Machine-learning estimates, not calculations

{"formula": "2H-MoS2", "sg": "P63/mmc", "case": "Si on Mo's site next to Ti on Mo's site", "xc": "estimated HSE06", "association energy for Si_Mo(-1) + Ti_Mo(-1) → Si_Mo–Ti_Mo(-2) [eV]": 0.08}
{"formula": "diamond cubic Si", "case": "one Cl atom in place of a host Si atom directly beside interstitial Na", "xc": "surrogate HSE06", "neutral-state association energy [eV]": 1.02}